These calculated values have been blurred a little, so none is exact

Si (silicon), substitutional aluminum paired with substitutional gallium (Al_Si–Ga_Si) | approximate hybrid DFT (HSE06) | binding energy (positive if they attract) (Fermi level at the valence band's top): 1.17 eV
monoclinic HfO2 in P21/c, Mg on Hf's site next to Sr on Hf's site | approximate hybrid DFT (HSE06) (remark: the host may rearrange around Mg_Hf–Sr_Hf(-2)) | binding energy (positive if they attract) (Mg_Hf(0) + Sr_Hf(-2) → Mg_Hf–Sr_Hf(-2)): 1.47 eV
Si3N4 in P63/m, Fe migration by the interstitial mechanism, β-phase, charge +1, unpaired electrons: 3 | approximate hybrid DFT (HSE06) | migration barrier (along [0 0 1]): 0.49 eV
monoclinic HfZrO4 (HZO) in Pc, No. 7, substitutional aluminum impurity at the zirconium site paired with a substitutional silicon impurity at the hafnium site (Al_Zr–Si_Hf), ordered arrangement of the alloy atoms | approximate hybrid DFT (HSE06) (remark: the host may rearrange around Al_Zr–Si_Hf(+1)) | binding energy (positive if they attract) (Al_Zr(0) + Si_Hf(+1) → Al_Zr–Si_Hf(+1)): 0.42 eV
C in Fd-3m, N on C's site next to Sn on C's site | approximate hybrid DFT (HSE06) | binding energy (positive if they attract) (Fermi level at the conduction band's bottom): 2.7 eV
AlN (aluminum nitride), substitutional carbon impurity at the nitrogen site paired with a substitutional zinc impurity at the aluminum site (C_N–Zn_Al) | approximate hybrid DFT (HSE06) | transition level above valence band (0/-1): 1.54 eV
corundum (alumina), substitutional carbon impurity at the oxygen site paired with a substitutional zirconium impurity at the aluminum site (C_O–Zr_Al) | approximate hybrid DFT (HSE06) (remark: C_O–Zr_Al(-2) is lower with its parts further apart; C_O–Zr_Al(-2) has rearranged away from the named sites; the host may rearrange around C_O–Zr_Al(-2)) | transition level above valence band (-1/-2): 7.73 eV
monoclinic gallium oxide, substitutional carbon impurity at the oxygen site paired with a substitutional carbon impurity at the oxygen site (C_O–C_O) | approximate hybrid DFT (HSE06) | binding energy (positive if they attract) (between neutral defects): 2.17 eV
α-quartz SiO2 in P3221, Hf on Si's site next to Sn on Si's site | approximate hybrid DFT (HSE06) | transition level above valence band (+1/0): 0.21 eV
GaN (gallium nitride), substitutional boron impurity at the gallium site paired with interstitial lithium (B_Ga–Li_i) | approximate hybrid DFT (HSE06) | binding energy (positive if they attract) (B_Ga(0) + Li_i(+1) → B_Ga–Li_i(+1)): 0.32 eV
sinoite (disilicon dinitride oxide), substitutional fluorine impurity at the oxygen site paired with a substitutional fluorine impurity at the oxygen site (F_O–F_O) | approximate hybrid DFT (HSE06) (remark: the host may rearrange around F_O(0)) | binding energy (positive if they attract) (between neutral defects): 2.05 eV
CaF2 in Fm-3m, Y on Ca's site next to a vacancy of F | approximate hybrid DFT (HSE06) | transition level above valence band (+1/0): 7.82 eV
GaAs (gallium arsenide), manganese hopping between interstitial positions, q=+1, unpaired electrons: 4 | approximate DFT (r2SCAN) | migration barrier (in all three dimensions): 0.5 eV
bixbyite indium oxide, substitutional aluminum impurity at the indium site paired with a substitutional nitrogen impurity at the oxygen site (Al_In–N_O) | approximate hybrid DFT (HSE06) (remark: the host may rearrange around Al_In–N_O(+5); Al_In–N_O(+5) may not be converged) | binding energy (positive if they attract) (Al_In(+1) + N_O(+4) → Al_In–N_O(+5)): 1.1 eV
bulk 2H-molybdenum disulfide, hafnium hopping between interstitial positions, q=0 | approximate DFT (r2SCAN) (remark: In r2SCAN a form with the displaced host atom further from the guest, or the host further rearranged, lies up to 0.3 eV below the lowest compact form; If the spin changes on the way, to 2 unpaired electrons, the barrier in r2SCAN could be as low as 1.14 eV) | migration barrier (within the (0 0 1) plane): 0.74 eV
GaP (gallium phosphide), substitutional cadmium impurity at the gallium site paired with a gallium vacancy defect (Cd_Ga–v_Ga) | approximate hybrid DFT (HSE06) (remark: Cd_Ga–v_Ga can rearrange into a lower defect; v_Ga can rearrange into a lower defect) | binding energy (positive if they attract) (Cd_Ga(-1) + v_Ga(-1) → Cd_Ga–v_Ga(-2)): 0.39 eV